# Neural-network predictions for real and hypothetical materials (not calculations)

orthorhombic Ag4Cl3Br in Fmmm
functional: ML-r²SCAN + SOC
r2SCAN gap with the coupling: 1.2 eV

triclinic C24H30N6O6S4 in P-1
functional: ML-r²SCAN + SOC
r2SCAN gap with the coupling: 2.8 eV

BaYF5 in Immm
functional: ML-r²SCAN + SOC
r2SCAN gap with the coupling: 7.4 eV

tetragonal Ag2CdSnTe4 in I-42m
functional: ML-r²SCAN + SOC
r2SCAN gap with the coupling: 0.0 eV

Ba2GaO3F in P4/nmm
functional: ML-r²SCAN + SOC
r2SCAN gap with the coupling: 2.8 eV

SrZn3V2O8(OH)2 in Pmma
functional: ML-r²SCAN + SOC
r2SCAN gap with the coupling: 3.1 eV

orthorhombic NaMg2SmF8 in Cmmm
functional: ML-r²SCAN + SOC
remark: 4f levels left out
r2SCAN gap with the coupling: 7.8 eV

orthorhombic Ca5Bi4Sb6Se8S12 in Pbcn
functional: ML-r²SCAN + SOC
r2SCAN gap with the coupling: 1.1 eV

rhombohedral Cs4BaI6 in R-3c
functional: ML-r²SCAN + SOC
r2SCAN gap with the coupling: 4.2 eV

trigonal WSeS (tungsten sulfide selenide) in P-3m1
functional: ML-r²SCAN + SOC
r2SCAN gap with the coupling: 0.8 eV

monoclinic Hg10H6CdN10O6 in C2/c
functional: ML-r²SCAN + SOC
r2SCAN gap with the coupling: 1.6 eV

triclinic C12H30N2Te14 in P-1
functional: ML-r²SCAN + SOC
r2SCAN gap with the coupling: 0.9 eV

C18H14Se4 in P-1
functional: ML-r²SCAN + SOC
r2SCAN gap with the coupling: 2.0 eV

K4RbReO6 in C2/m
functional: ML-r²SCAN + SOC
r2SCAN gap with the coupling: 2.7 eV

C17H10ClBi3O2 in P-1
functional: ML-r²SCAN + SOC
r2SCAN gap with the coupling: 2.3 eV

C9H6SN in P21/c
functional: ML-r²SCAN + SOC
r2SCAN gap with the coupling: 2.5 eV

orthorhombic C4H8Br2O5 in Pnma
functional: ML-r²SCAN + SOC
r2SCAN gap with the coupling: 4.5 eV

monoclinic NaLiAgSbS4 in Pc
functional: ML-r²SCAN + SOC
r2SCAN gap with the coupling: 1.9 eV

monoclinic ZnInGeN3 in P2_1
functional: ML-r²SCAN + SOC
r2SCAN gap with the coupling: 1.3 eV

cubic Cs2KYF6 in Fm-3m
functional: ML-r²SCAN + SOC
r2SCAN gap with the coupling: 7.5 eV

Sr3TmTi12Ru3RhO36 in P-1
functional: ML-r²SCAN + SOC
remark: 4f levels left out
r2SCAN gap with the coupling: 0.6 eV

orthorhombic CsRbPdS2 in Imm2
functional: ML-r²SCAN + SOC
r2SCAN gap with the coupling: 1.3 eV

monoclinic Rb2Zr6O13 in C2/m
functional: ML-r²SCAN + SOC
r2SCAN gap with the coupling: 4.7 eV

trigonal Cs3Ca2SnF9 in P-3m1
functional: ML-r²SCAN + SOC
r2SCAN gap with the coupling: 4.5 eV